ML estimates (not first-principles results)

| compound | symmetry | case | theory | ω at 90% κph accumulation [cm^-1] |
|---|---|---|---|---|
| Ag2Tb2S3Se | Cm, No. 8 | 300 K | ML-r²SCAN+rVV10 | 109 |
| InPSe2S2 | C2/m, No. 12 | 300 K | ML-r²SCAN+rVV10 | 69 |
| AcRbSiO4 | P21/m, No. 11 | 300 K | ML-r2SCAN | 211 |
| barium pentafluoroaluminate | C2/c, No. 15 | 300 K | ML-r2SCAN | 405 |
| La5LiS8 | F-43m, No. 216 | 300 K | ML-r2SCAN | 91 |
| BaCuSe2O6 | C2/c, No. 15 | 300 K | ML-r²SCAN+U | 216 |
| silver gallium telluride | I-42d, No. 122 | 300 K | ML-r²SCAN+rVV10 | 73 |
| CuAsO4 | C2/m, No. 12 | 300 K | ML-r2SCAN | 264 |